Estimated by a model fitted to DFT

| crystal | symmetry | system | method | remark | result |
|---|---|---|---|---|---|
| HfSiO4 | I41/amd | C on O's site next to a vacancy of Hf | ML-predicted hybrid DFT (HSE06) | shallow levels aren't counted | transition level ε(+4/+2) measured from the VBM 1.48 eV |
| HZO | Pc | rhenium-vacancy pair ($\mathrm{Re_{Zr}}$–$\mathrm{V_{Zr}}$), modeled as an ordered alloy | ML-hybrid DFT (HSE06) | - | binding energy for Fermi level at the host's own trapped hole's level (isolated defects minus complex) -0.36 eV |
| c-boron nitride | - | arsenic-carbon pair ($\mathrm{As_{N}}$–$\mathrm{C_{i}}$) | surrogate hybrid DFT (HSE06) | - | binding energy for $\mathrm{As_{N}}^{0}$ + $\mathrm{C_{i}}^{+2}$ ⇌ ($\mathrm{As_{N}}$-$\mathrm{C_{i}}$)$^{+2}$ (isolated defects minus complex) 1.19 eV |
| zircon (ZrSiO$_4$) | - | carbon-manganese pair ($\mathrm{C_{Si}}$–$\mathrm{Mn_{Si}}$) | ML-hybrid DFT (HSE06) | shallow levels aren't counted | transition level ε(0/−1) measured down from the CBM 3.5 eV |
| anatase titanium dioxide | - | iron-silicon pair ($\mathrm{Fe_{Ti}}$–$\mathrm{Si_{Ti}}$) | estimated hybrid DFT (HSE06) | - | binding energy for $\mathrm{Fe_{Ti}}^{+1}$ + $\mathrm{Si_{Ti}}^{+1}$ ⇌ ($\mathrm{Fe_{Ti}}$-$\mathrm{Si_{Ti}}$)$^{+2}$ (isolated defects minus complex) 0.2 eV |
| monoclinic hafnium oxide | - | niobium-rhenium pair ($\mathrm{Nb_{Hf}}$–$\mathrm{Re_{Hf}}$) | ML-predicted hybrid DFT (HSE06) | - | binding energy for $\mathrm{Nb_{Hf}}^{-1}$ + $\mathrm{Re_{Hf}}^{-2}$ ⇌ ($\mathrm{Nb_{Hf}}$-$\mathrm{Re_{Hf}}$)$^{-3}$ (isolated defects minus complex) -0.16 eV |
| diamond cubic Si | Fd-3m | interstitial C next to interstitial Cr | estimated hybrid DFT (HSE06) | shallow levels aren't counted | transition level ε(+1/0) measured from the VBM 0.25 eV |
| 2H-MoS2 | P63/mmc | As on Mo's site next to interstitial Cl | ML-hybrid DFT (HSE06) | shallow levels aren't counted | transition level ε(0/−1) measured down from the CBM 0.1 eV |
| C | Fd-3m | Ga migration by the interstitial mechanism, diamond-cubic, charge 0 | ML-estimated DFT (r2SCAN) | - | migration barrier 3.51 eV |
| tetragonal zirconia | - | migration of the platinum interstitial, charge state 0 | ML-predicted DFT (r2SCAN) | - | migration barrier 1.52 eV |
| CdTe | F-43m | Ca migration by the interstitial mechanism, zinc-blende, charge +2 | estimated DFT (r2SCAN) | - | migration barrier 0.92 eV |
| beta-Ga2O3 | C2/m | Sn on Ga's site next to interstitial Fe | surrogate hybrid DFT (HSE06) | - | binding energy for neutral pair from neutral constituents (isolated defects minus complex) 0.01 eV |
| 4H-SiC | P63mc | Ca on Si's site next to Ge on Si's site | ML-hybrid DFT (HSE06) | - | binding energy for E$_F$ = E$_v$ + E$_g$/2 (isolated defects minus complex) -0.12 eV |
| theta-alumina | - | manganese-nitrogen pair ($\mathrm{Mn_{Al}}$–$\mathrm{N_{O}}$) | ML-estimated hybrid DFT (HSE06) | shallow levels aren't counted | transition level ε(0/−1) measured from the VBM 2.98 eV |
| aluminum nitride | - | tungsten-lithium pair ($\mathrm{W_{Al}}$–$\mathrm{Li_{i}}$) | ML-predicted hybrid DFT (HSE06) | - | binding energy for $\mathrm{W_{Al}}^{+2}$ + $\mathrm{Li_{i}}^{+1}$ ⇌ ($\mathrm{W_{Al}}$-$\mathrm{Li_{i}}$)$^{+3}$ (isolated defects minus complex) -0.93 eV |
| rutile tin dioxide | - | phosphorus-zinc pair ($\mathrm{P_{Sn}}$–$\mathrm{Zn_{Sn}}$) | estimated hybrid DFT (HSE06) | - | binding energy for neutral pair from neutral constituents (isolated defects minus complex) 2.97 eV |
| zinc-blende GaP | F-43m | interstitial C next to interstitial F | ML-predicted hybrid DFT (HSE06) | - | binding energy for $\mathrm{C_{i}}^{+1}$ + $\mathrm{F_{i}}^{-1}$ ⇌ ($\mathrm{C_{i}}$-$\mathrm{F_{i}}$)$^{0}$ (isolated defects minus complex) 1.39 eV |
| gallium antimonide | - | lanthanum-tantalum pair ($\mathrm{La_{Ga}}$–$\mathrm{Ta_{Ga}}$) | ML-predicted hybrid DFT (HSE06) | - | binding energy for neutral pair from neutral constituents (isolated defects minus complex) 0.07 eV |
| zinc oxide | - | rhenium-copper pair ($\mathrm{Re_{Zn}}$–$\mathrm{Cu_{i}}$) | ML-hybrid DFT (HSE06) | shallow levels aren't counted | transition level ε(+4/+3) measured from the VBM 0.6 eV |
| diamond-cubic Ge | Fd-3m | C on Ge's site next to vanadium (V, which isn't a vacancy) on Ge's site | ML-predicted hybrid DFT (HSE06) | - | binding energy for E$_F$ = E$_v$ + E$_g$/2 (isolated defects minus complex) 0.42 eV |
| orthorhombic disilicon dinitride oxide | - | migration of the chromium interstitial, charge state +3 | ML-DFT (r2SCAN) | - | migration barrier 0.81 eV |
| IGZO | P2/m | yttrium-fluorine pair ($\mathrm{Y_{Zn}}$–$\mathrm{F_{i}}$), modeled as an ordered alloy | estimated hybrid DFT (HSE06) | - | binding energy for $\mathrm{Y_{Zn}}^{+1}$ + $\mathrm{F_{i}}^{0}$ ⇌ ($\mathrm{Y_{Zn}}$-$\mathrm{F_{i}}$)$^{+1}$ (isolated defects minus complex) 0.56 eV |
| α-quartz silica | - | beryllium-zirconium pair ($\mathrm{Be_{Si}}$–$\mathrm{Zr_{Si}}$) | ML-hybrid DFT (HSE06) | shallow levels aren't counted | transition level ε(−1/−2) measured down from the CBM 4.45 eV |
| tungstenite (tungsten disulfide) | P6$_3$/mmc | zirconium-vacancy pair ($\mathrm{Zr_{W}}$–$\mathrm{V_{S}}$) | surrogate hybrid DFT (HSE06) | - | binding energy for $\mathrm{Zr_{W}}^{-1}$ + $\mathrm{V_{S}}^{0}$ ⇌ ($\mathrm{Zr_{W}}$-$\mathrm{V_{S}}$)$^{-1}$ (isolated defects minus complex) 0.44 eV |